These calculated values have been blurred a little, so none is exact

| Formula | Space group | System | Method | Remark | Result |
|---|---|---|---|---|---|
| α-quartz SiO2 | - | C_Si-Zr_Si pair | approximate HSE06 | - | binding energy with pair and constituents neutral -0.03 eV |
| α-Al2O3 | - | nearest-neighbor pair of substitutional C on the O sublattice and substitutional C on the Al sublattice | approximate HSE06 | a level of C_Al–C_O may be missing | fixed-charge binding energy (q = +3) 3.75 eV |
| HfZrO4 | Pc | Al_Hf-Y_Zr complex, an ordered alloy | approximate HSE06 | - | energy gain upon Al_Hf(-1) + Y_Zr(-1) → Al_Hf–Y_Zr(-2) -0.56 eV |
| wurtzite GaN | - | In on Ga's site next to Li on Ga's site | approximate HSE06 | - | binding energy (Fermi level at the conduction band's bottom) -0.38 eV |